orthorhombic Ba3O8Se2Y (Ama2) / ML-r²SCAN+U (remark: without LO-TO splitting) / highest Γ-point phonon frequency 771 cm-1
orthorhombic Se5Si2Sr (Cmce) / ML-DFT-r2SCAN (remark: without LO-TO splitting) / highest Γ-point phonon frequency 507 cm-1
tetragonal Ge7Ir5 (I4mm) / ML-DFT-r2SCAN (remark: without LO-TO splitting) / highest Γ-point phonon frequency 280 cm-1
BaLi2SiSe2S2 (C2) / ML-r²SCAN+rVV10 (remark: without LO-TO splitting) / highest Γ-point phonon frequency 516 cm-1
rhombohedral Al2O6SnSr (R-3) / ML-DFT-r2SCAN (remark: without LO-TO splitting) / highest Γ-point phonon frequency 741 cm-1
orthorhombic BrCsF2O2 (Pca21) / ML-DFT-r2SCAN (remark: without LO-TO splitting) / highest Γ-point phonon frequency 895 cm-1
InSbO4 (P21/c) / ML-DFT-r2SCAN (remark: without LO-TO splitting) / highest Γ-point phonon frequency 769 cm-1
monoclinic Hf3LaO18S2Se7Y (P21/m) / ML-DFT-r2SCAN (remark: without LO-TO splitting) / highest Γ-point phonon frequency 1006 cm-1
cubic F6Ni2OZn2 (Fd-3m) / ML-DFT-r2SCAN (remark: without LO-TO splitting) / highest Γ-point phonon frequency 557 cm-1
tetragonal Ag3Ga3S8Si (P-4) / ML-r²SCAN+rVV10 (remark: without LO-TO splitting) / highest Γ-point phonon frequency 491 cm-1
Y6Si2Te12OsPb3 (Cm) / ML-DFT-r2SCAN (remark: without LO-TO splitting) / highest Γ-point phonon frequency 344 cm-1
tetragonal Al16GeSe8Si7 (I-4) / ML-DFT-r2SCAN (remark: without LO-TO splitting) / highest Γ-point phonon frequency 470 cm-1